Estimated by a model fitted to DFT

## β′-NbRu(110)/cubic HfC(100)
ML-predicted r²SCAN+rVV10 results
work of separation: 3.66 J/m²

## L12 NbIr3(110)/PbFCl-type NdSF(001)
ML-predicted r²SCAN+rVV10 results
remark: this method failed a lab check: work of separation
work of separation: 2.2 J/m²

## orthorhombic Pd2B(101)/hexagonal Pt2Ge(11-21)
ML-predicted r²SCAN+rVV10 results
work of separation: 2.87 J/m²

## trigonal PtSe2(0001)/cubic LaRu2(111)
ML-predicted r²SCAN+rVV10 results
work of separation: 1.71 J/m²